Calculated results with some random noise added

wurtzite AlN [P63mc], Be at a site normally held by Al and a single Al vacancy side by side / approximate HSE06 (remark: Be_Al–v_Al(+2) can rearrange into a lower defect; the host may rearrange around Be_Al–v_Al(+2); Be_Al–v_Al(+1) can rearrange into a lower defect; the host may rearrange around Be_Al–v_Al(+1); Be_Al–v_Al can rearrange into a lower defect) / +2/+1 thermodynamic level below the CBM: 4.91 eV
zinc-blende GaAs, single B atom replacing Ga immediately neighbouring one In atom in place of a host Ga atom / approximate HSE06 / binding energy for E_F pinned at the valence band's top: -0.09 eV
rutile GeO2, vacancy on the Ge sublattice and Sb occupying one Ge site side by side / approximate HSE06 (remark: the host may rearrange around Sb_Ge–v_Ge(0); the host may rearrange around v_Ge(-1); v_Ge can rearrange into a lower defect) / reaction energy gain for Sb_Ge(+1) + v_Ge(-1) → Sb_Ge–v_Ge(0): 0.79 eV
beta-Ga2O3, Hf at a site normally held by Ga in the first coordination shell of substitutional Zn on the Ga site / approximate HSE06 / binding energy, neutral complex from neutral partners: 4.25 eV
rhombohedral LaAlO3, fluorine atom occupying an oxygen site next to a V_Al vacancy / approximate HSE06 (remark: the host may rearrange around F_O–v_Al(+1)) / reaction energy gain for F_O(+1) + v_Al(0) → F_O–v_Al(+1): 0.83 eV
monoclinic ZrO2 [P21/c], nearest-neighbour pair of a single Hf atom replacing Zr and substitutional C on the O site / approximate HSE06 / binding energy (positive if they attract) (C_O(+3) + Hf_Zr(0) → C_O–Hf_Zr(+3)): -0.2 eV
sapphire (Al2O3), Y on the Al sublattice immediately neighbouring Hf substituting for Al / approximate HSE06 / binding energy for all-neutral constituents: 0.5 eV
Si2N2O [Cmc21], interstitial fluorine diffusion, orthorhombic, charge -1 / approximate r2SCAN / migration energy (along [0 0 1]): 1.64 eV
m-HfO2, Ti in place of one Hf atom beside substitutional Al on the Hf sublattice / approximate HSE06 / complex binding energy, Al_Hf(-1) + Ti_Hf(-2) → Al_Hf–Ti_Hf(-3): -0.13 eV
β-Si3N4 [P63/m], Si at a site normally held by N and the Si_N substitutional defect side by side / approximate HSE06 / energy lowering upon pairing, Si_N(+1) + Si_N(+1) → Si_N–Si_N(+2): -0.55 eV
quartz (SiO2) [P3221], Mg_Si-Li_i pair / approximate HSE06 / complex binding energy, Mg_Si(-1) + Li_i(+1) → Mg_Si–Li_i(0): 1.9 eV
bulk 2H-WSe2, Ge_int [+2] / approximate r2SCAN (remark: r2SCAN's barrier changed by -0.14 eV from the smaller supercell to the larger, so it may not be converged in the cell's size) / migration barrier (within the (0 0 1) plane): 1.44 eV
3C-SiC, aluminum on the silicon site next to a carbon vacancy / approximate HSE06 / binding energy of the complex formed via Al_Si(-1) + v_C(+2) → Al_Si–v_C(+1): 1.07 eV
hexagonal La2O3 [P-3m1], nearest-neighbor pair of a Ge_La substitution and a Ge_La substitution / approximate HSE06 / stabilization energy of the pair in Ge_La(+1) + Ge_La(+1) → Ge_La–Ge_La(+2): -0.13 eV
2H-MoS2 [P63/mmc], missing S atom beside a missing Mo atom / approximate HSE06 (remark: a lower state of v_Mo–v_S(-1) may be missing) / binding energy (positive if they attract) (v_Mo(-1) + v_S(0) → v_Mo–v_S(-1)): 2.22 eV
HfZrO4 [Pc], Sr substituting for Hf with substitutional Al on the Hf site as its nearest neighbour, an ordered alloy / approximate HSE06 (remark: the host may rearrange around Al_Hf–Sr_Hf(0)) / binding energy with pair and constituents neutral: 1.62 eV